Machine-learning estimates, not calculations

trigonal SrMg2As2(0001)/tetragonal MgH2(100) / estimated r²SCAN+rVV10 / work of separation: 0.55 J/m²
tetragonal Pt3Ge(112)/cubic CoSi2(110) / estimated r²SCAN+rVV10 / work of separation: 3.79 J/m²
orthorhombic CaCl2(100)/tetragonal CuInS2(101) / estimated r²SCAN+rVV10 / work of separation: 0.51 J/m²
fcc Ag(110)/rock-salt KF(100) / estimated r²SCAN+rVV10 (remark: this method failed a lab check: work of separation) / work of separation: 0.34 J/m²
rhombohedral Bi(01-12)/half-Heusler LiZnP(110) / estimated r²SCAN+rVV10 (remark: this method failed a lab check: work of separation) / work of separation: 0.5 J/m²
cubic LuRh2(111)/cubic Cu3Au(100) / estimated r²SCAN+rVV10 / work of separation: 3.75 J/m²
Pa-3 PtP2(100) on P4mm BaTiO3(100) / estimated r²SCAN+rVV10 / work of separation: 1.38 J/m²
tetragonal Y2BiO2(101)/fcc Ag(100) / estimated r²SCAN+rVV10 / work of separation: 1.05 J/m²
rhombohedral InSe(0001)/trigonal CaMg2Bi2(0001) / estimated r²SCAN+rVV10 / work of separation: 0.32 J/m²
orthorhombic CoB(001)/fergusonite GdNbO4(110) / estimated r²SCAN+rVV10 (remark: this method failed a lab check: work of separation) / work of separation: 1.27 J/m²
Fm-3m Ag(100) on Fddd TiSi2(111) / estimated r²SCAN+rVV10 / work of separation: 1.8 J/m²
hexagonal Hf5Ge3(10-10)/orthorhombic LaGaO3(001) / estimated r²SCAN+rVV10 (remark: this method failed a lab check: work of separation) / work of separation: 3.19 J/m²
tetragonal TaAs(001)/trigonal Co2AlSi2(0001) / estimated r²SCAN+rVV10 / work of separation: 4.75 J/m²
hexagonal TaB2(10-11)/cubic InAs(111)A / estimated r²SCAN+rVV10 (remark: this method failed a lab check: work of separation) / work of separation: 1.21 J/m²
Cu(001)/Na2O(110) interface / estimated r²SCAN+rVV10 (remark: this method failed a lab check: a work of adhesion's change between two substrates) / work of separation: 1.1 J/m²
tetragonal Mo2B(211)/bcc Nb(110) / estimated r²SCAN+rVV10 / work of separation: 5.35 J/m²